Ta3Si4Mo2 (C2/m, #12) was studied in ML-r2SCAN, where its ε_2^inter(2 eV) equals 22.0.